Estimated by a model fitted to DFT

Task: estimate the estimated r²SCAN+rVV10 result for a film of In4Te3(010) on SiC(110) (F-43m).
Answer: ideal work of separation 1.05 J/m2

Q: What does estimated r²SCAN+rVV10 give for Im-3m W(110) on P6/mmm FeSn(0001)?
A: The ideal work of separation is 4.71 J/m2.

Q: What does estimated r²SCAN+rVV10 give for a film of Mo3Si(111) on ThO2(111) (remark: this method failed a lab check: work of separation)?
A: The ideal work of separation is 2.23 J/m2.

Q: What does estimated r²SCAN+rVV10 give for a film of NiSi(001) on Mo5Ge3(100)?
A: The ideal work of separation is 2.92 J/m2.

Q: What does estimated r²SCAN+rVV10 give for Pnma Pt2Ge3(100) on Fm-3m NbN(100)?
A: The ideal work of separation is 2.08 J/m2.

Q: What does estimated r²SCAN+rVV10 give for a film of WC(11-20) on LaRhO3(110) (remark: this method failed a lab check: work of separation)?
A: The ideal work of separation is 4 J/m2.

Q: What does estimated r²SCAN+rVV10 give for C2/c V2Se9(110) on P21/m Bi2In4S9(001)?
A: The ideal work of separation is 0.45 J/m2.

Q: What does estimated r²SCAN+rVV10 give for a film of ZrTe3(10-1) on BaO(100) (remark: this method failed a lab check: work of separation)?
A: The ideal work of separation is 0.6 J/m2.

Task: estimate the estimated r²SCAN+rVV10 result for a film of TiN(100) on NaBr(100) (remark: this method failed a lab check: work of separation).
Answer: ideal work of separation 0.42 J/m2

Q: What does estimated r²SCAN+rVV10 give for a film of CsS(010) on CaO2H2(0001)?
A: The ideal work of separation is 0.23 J/m2.

Q: What does estimated r²SCAN+rVV10 give for I4/mcm Hf2Si(001) on P42/m PdS(100) (remark: this method failed a lab check: work of separation)?
A: The ideal work of separation is 4.47 J/m2.

Q: What does estimated r²SCAN+rVV10 give for a film of TbHg(100) on Au(100)?
A: The ideal work of separation is 3.36 J/m2.

Q: What does estimated r²SCAN+rVV10 give for a film of Al(110) on CuInTe2(110) (remark: this method failed a lab check: work of separation)?
A: The ideal work of separation is 0.81 J/m2.

Task: estimate the estimated r²SCAN+rVV10 result for the Ta3N5(110)/Cd(0001) interface (remark: this method failed its lab check).
Answer: ideal work of separation 0.79 J/m2

Task: estimate the estimated r²SCAN+rVV10 result for a film of ZrSi(111) on GeF2(011) (remark: this method failed a lab check: work of separation).
Answer: ideal work of separation 0.91 J/m2

Task: estimate the estimated r²SCAN+rVV10 result for a film of CdUO4(010) on KCl(100).
Answer: ideal work of separation 0.31 J/m2

Task: estimate the estimated r²SCAN+rVV10 result for Pnma Ru2Si(100) on I-4 Zr3Te(101).
Answer: ideal work of separation 4.17 J/m2

Task: estimate the estimated r²SCAN+rVV10 result for a film of V2AlC(0001) on CuInTe2(110) (remark: this method failed a lab check: work of separation).
Answer: ideal work of separation 2.53 J/m2

Task: estimate the estimated r²SCAN+rVV10 result for a film of CrB(021) on OsP2(001) (remark: this method failed a lab check: work of separation).
Answer: ideal work of separation 4.62 J/m2

Q: What does estimated r²SCAN+rVV10 give for Nb(110) on TiSi2(010) (C49 structure) (remark: this method has passed no lab check, and failed one on pairs that react)?
A: The ideal work of separation is 4.03 J/m2.

Task: estimate the estimated r²SCAN+rVV10 result for a film of InP(100) on Ag3PO4(100).
Answer: ideal work of separation 1.48 J/m2

Q: What does estimated r²SCAN+rVV10 give for a film of LaCuO3(01-12) on HfGe2(010)?
A: The ideal work of separation is 7.02 J/m2.

Q: What does estimated r²SCAN+rVV10 give for a film of LaZn5(10-10) on Sr2ZnN2(110) (remark: this method failed a lab check: work of separation)?
A: The ideal work of separation is 1.52 J/m2.

Task: estimate the estimated r²SCAN+rVV10 result for Pm-3m ScRh3(111) on Pnma Co2Si(001).
Answer: ideal work of separation 4.31 J/m2